Estimated by a model fitted to DFT

Compound; Symmetry; System; Method; Result
monoclinic HfO2; -; K_Hf substitutional defect adjacent to N on the O sublattice; ML-estimated HSE06; pair binding energy (K_Hf(-1) + N_O(+2) → K_Hf–N_O(+1)) 3.37 eV
quartz (SiO2); P3221; Cu_i-F_i pair; ML-predicted HSE06; binding energy in the neutral charge state 5.87 eV
wurtzite AlN; P63mc; C_N substitution next to substitutional Cd on the Al sublattice; surrogate HSE06; stabilization energy of the pair in C_N(0) + Cd_Al(0) → C_N–Cd_Al(0) 1.16 eV
beta-Si3N4; -; single Sr atom replacing Si as a nearest neighbour of the Si-on-N substitution; ML-HSE06; binding energy of the pair in charge state -3 -0.63 eV